# Predictions of a model fitted to DFT for known or invented materials

ML-r²SCAN+rVV10 run on monolayer GaTe on W(100) finished: unrelaxed work of separation = 3.92 J/m²
ML-r²SCAN+rVV10 run on PdTe₂/1L-WSSe (S side down) finished: unrelaxed work of separation = 0.28 J/m²
ML-r²SCAN+rVV10 run on PtTe/1L-PbI₂ finished: unrelaxed work of separation = 0.22 J/m²
ML-r²SCAN+rVV10 run on monolayer TiS3 on ZrC(100) finished: unrelaxed work of separation = 0.69 J/m²
ML-r²SCAN+rVV10 run on HfTe₂/1L-WSe₂ finished: unrelaxed work of separation = 0.26 J/m²
ML-r²SCAN+rVV10 run on Cd(10-10)/1L-PtSe₂ finished: unrelaxed work of separation = 0.50 J/m²
ML-r²SCAN+rVV10 run on RuAl(110)/1L-WSSe (Se side down) finished: unrelaxed work of separation = 1.12 J/m²
ML-r²SCAN+rVV10 run on TiC(100)/1L-MoSi₂N₄ finished: unrelaxed work of separation = 0.39 J/m²
ML-r²SCAN+rVV10 run on monolayer BiOI on Td-WTe2 finished: unrelaxed work of separation = 0.21 J/m²
ML-r²SCAN+rVV10 run on TaN(110)/1L-GeS finished: unrelaxed work of separation = 3.99 J/m²
ML-r²SCAN+rVV10 run on Pd(100)/1L-PtSe₂ finished: unrelaxed work of separation = 1.79 J/m²
ML-r²SCAN+rVV10 run on As(0001)/1L-GaS finished: unrelaxed work of separation = 0.22 J/m²
ML-r²SCAN+rVV10 run on RuO₂(110)/1L-HfSe₂ finished: unrelaxed work of separation = 0.32 J/m²
ML-r²SCAN+rVV10 run on Ag(110)/1L-ZrSe₃ finished: unrelaxed work of separation = 1.18 J/m²
ML-r²SCAN+rVV10 run on monolayer MoS2 on Tl(10-10) finished: unrelaxed work of separation = 0.45 J/m²
ML-r²SCAN+rVV10 run on AuAl₂(111)/1L-InSe finished: unrelaxed work of separation = 0.50 J/m²
ML-r²SCAN+rVV10 run on Os(0001)/1L-BiOCl finished: unrelaxed work of separation = 0.46 J/m²
ML-r²SCAN+rVV10 run on monolayer HfS2 on Ru(10-10) finished: unrelaxed work of separation = 2.10 J/m²
ML-r²SCAN+rVV10 run on monolayer SnO on HfTe2 finished: unrelaxed work of separation = 0.20 J/m²
ML-r²SCAN+rVV10 run on TiN(110)/1L-PdSe₂ finished: unrelaxed work of separation = 2.72 J/m²
ML-r²SCAN+rVV10 run on HfN(100)/1L-PdS₂ finished: unrelaxed work of separation = 3.61 J/m²
ML-r²SCAN+rVV10 run on Pd(111)/1L-antimonene finished: unrelaxed work of separation = 2.09 J/m²
ML-r²SCAN+rVV10 run on Ti₂CCl₂/1L-WS₂ finished: unrelaxed work of separation = 0.30 J/m²
ML-r²SCAN+rVV10 run on IrTe₂/1L-GaTe finished: unrelaxed work of separation = 0.27 J/m²
ML-r²SCAN+rVV10 run on monolayer BiOCl on ZrC(100) finished: unrelaxed work of separation = 0.39 J/m²
ML-r²SCAN+rVV10 run on TiN(100)/1L-SnSe₂ finished: unrelaxed work of separation = 1.16 J/m²
ML-r²SCAN+rVV10 run on Au(100)/1L-WSSe (S side down) finished: unrelaxed work of separation = 0.69 J/m²
ML-r²SCAN+rVV10 run on Ti(10-11)/1L-GaS finished: unrelaxed work of separation = 6.29 J/m²
ML-r²SCAN+rVV10 run on Cu₃Au(111)/1L-ZrSe₂ finished: unrelaxed work of separation = 0.89 J/m²
ML-r²SCAN+rVV10 run on Fe(110)/1L-α-In₂Se₃ (tetrahedral In down) finished: unrelaxed work of separation = 3.77 J/m²
ML-r²SCAN+rVV10 run on TiS₂/1L-h-BN finished: unrelaxed work of separation = 0.27 J/m²
ML-r²SCAN+rVV10 run on CoSi₂(110)/1L-GaSe finished: unrelaxed work of separation = 0.42 J/m²